amorphous Y74Fe13Ta13 oxide / ML-r²SCAN+rVV10 (remark: a learned potential made the glass) / formation energy: -3.57 eV/atom
amorphous Zr67Co24Hf9 oxynitride with 26% N / ML-DFT-r2SCAN (remark: a learned potential made the glass) / static dielectric constant: 24.7